Neural-network predictions for known or invented materials.

1. a-Ga₈Ge₂₇Sb₆₅: ML-DFT-HSE06 (remark: a learned potential made the glass) estimated energy gap excluding band tails 1.31 eV
2. a-Mg₀.₆₁Si₀.₃₉OxNy (N/(N+O) = 0.09): ML-DFT-HSE06 (remark: a learned potential made the glass) estimated bandgap with tail states 4.48 eV
3. a-Ga₁₃Se₆₀Si₂₇: ML-DFT-HSE06 (remark: a learned potential made the glass) estimated energy gap excluding band tails 2.68 eV
4. a-S₇₉Sb₇Se₁₄: ML-r2SCAN+D3 (remark: a learned potential made the glass) estimated energy gap excluding band tails 1.99 eV
5. a-Si₀.₇₅Sc₀.₂₅OxNy (N/(N+O) = 0.32): ML-DFT-HSE06 (remark: a learned potential made the glass) estimated bandgap with tail states 4.30 eV
6. amorphous Si47La40Ta13 oxide: ML-DFT-HSE06 (remark: a learned potential made the glass) estimated bandgap with tail states 5.54 eV
7. amorphous Al₂O₃/SiO₂-doped MgO (14.3 mol% Al₂O₃ and 6.9 mol% SiO₂): ML-DFT-HSE06 (remark: a learned potential made the glass) estimated bandgap with tail states 4.60 eV
8. a-Ge₄₃Se₂₂Si₂₁Te₁₄: ML-DFT-HSE06 (remark: a learned potential made the glass) estimated energy gap excluding band tails 1.58 eV
9. amorphous Co38Si36Ti14Sr12 oxide: ML-DFT-r2SCAN (remark: a learned potential made the glass) estimated bandgap with tail states 3.04 eV
10. amorphous Si77Ti18Ta5 oxide: ML-DFT-r2SCAN (remark: a learned potential made the glass) estimated bandgap with tail states 3.75 eV
11. a-Sc₀.₅₅Si₀.₄₅OxNy (N/(N+O) = 0.12): ML-DFT-HSE06 (remark: a learned potential made the glass) estimated bandgap with tail states 4.63 eV
12. a-Ge₀.₈₄La₀.₁₂Al₀.₀₄OxNy (N/(N+O) = 0.19): ML-DFT-r2SCAN (remark: a learned potential made the glass) estimated bandgap with tail states 2.90 eV
13. a-Si₀.₇₃Al₀.₂₇OxNy (N/(N+O) = 0.16): ML-DFT-r2SCAN (remark: a learned potential made the glass) estimated bandgap with tail states 4.04 eV
14. a-As₈Sb₁₁Se₈₁: ML-DFT-HSE06 (remark: a learned potential made the glass) estimated energy gap excluding band tails 1.81 eV
15. a-Ga₁₇S₅₁Sb₇Te₂₅: ML-DFT-HSE06 (remark: a learned potential made the glass) estimated energy gap excluding band tails 1.54 eV
16. amorphous Si88Ta12 oxynitride with 37% N: ML-DFT-HSE06 (remark: a learned potential made the glass) estimated bandgap with tail states 3.38 eV
17. a-Al₂O₃-SiO₂-La₂O₃-SrO (28.6 mol% SiO₂, 12.7 mol% SrO and 8.7 mol% La₂O₃, balance Al₂O₃): ML-DFT-r2SCAN (remark: a learned potential made the glass) estimated bandgap with tail states 4.24 eV
18. a-Al₀.₉₃Ta₀.₀₇OxNy (N/(N+O) = 0.12): ML-DFT-r2SCAN (remark: a learned potential made the glass) estimated bandgap with tail states 3.42 eV
19. a-Al₀.₃₆Si₀.₃₃Y₀.₃₁OxNy (N/(N+O) = 0.07): ML-DFT-r2SCAN (remark: a learned potential made the glass) estimated bandgap with tail states 3.98 eV
20. amorphous As95Al5 oxide: ML-DFT-HSE06 (remark: a learned potential made the glass) estimated bandgap with tail states 4.38 eV
21. a-As₂₇Ga₁₅Te₅₈: ML-DFT-HSE06 (remark: a learned potential made the glass) estimated energy gap excluding band tails 1.39 eV
22. a-As₁₅Ge₁₄S₂₅Se₄₆: ML-DFT-HSE06 (remark: a learned potential made the glass) estimated energy gap excluding band tails 2.55 eV
23. amorphous S28Sb24Te48: ML-DFT-HSE06 (remark: a learned potential made the glass) estimated energy gap excluding band tails 1.35 eV
24. a-Al₂O₃-SiO₂-TiO₂ (31.2 mol% SiO₂ and 12.5 mol% TiO₂, balance Al₂O₃): ML-DFT-HSE06 (remark: a learned potential made the glass) estimated bandgap with tail states 4.55 eV
25. a-TiO₂-Ta₂O₅-SiO₂ (23.5 mol% Ta₂O₅ and 17.3 mol% SiO₂, balance TiO₂): ML-DFT-r2SCAN (remark: a learned potential made the glass) estimated bandgap with tail states 3.11 eV
26. a-SiO₂-Al₂O₃-Y₂O₃ (24.6 mol% Al₂O₃ and 20.3 mol% Y₂O₃, balance SiO₂): ML-DFT-r2SCAN (remark: a learned potential made the glass) estimated bandgap with tail states 4.56 eV
27. a-SrO-MgO-SiO₂ (33 mol% MgO and 25 mol% SiO₂, balance SrO): ML-DFT-HSE06 (remark: a learned potential made the glass) estimated bandgap with tail states 4.82 eV
28. a-Ge₃₄S₁₆Se₂₅Si₂₅: ML-r2SCAN+D3 (remark: a learned potential made the glass) estimated energy gap excluding band tails 1.50 eV
29. amorphous As72Al28 oxide: ML-DFT-r2SCAN (remark: a learned potential made the glass) estimated bandgap with tail states 3.48 eV
30. a-SiO₂-MgO-Ta₂O₅ (44.2 mol% MgO and 5.3 mol% Ta₂O₅, balance SiO₂): ML-DFT-HSE06 (remark: a learned potential made the glass) estimated bandgap with tail states 5.35 eV
31. a-As₂₅Sb₃₀Se₂₀Te₂₅: ML-DFT-HSE06 (remark: a learned potential made the glass) estimated energy gap excluding band tails 1.44 eV
32. amorphous Al₂O₃-doped SiO₂ (22.7 mol% Al₂O₃): ML-DFT-HSE06 (remark: a learned potential made the glass) estimated bandgap with tail states 5.86 eV